Approximate values from a learned model for possibly hypothetical materials

crystal  symmetry  method  αV/3 at room temperature (r2SCAN) [×10⁻⁶ K⁻¹]
Ba2LaMn3O7  Pmmm, #47  ML-r²SCAN, quasi-harmonic to first order  12.8